ML ZrNCl supported on Pd(111)
functional: ML-r2SCAN+rVV10
work of separation without relaxation: 0.49 J/m^2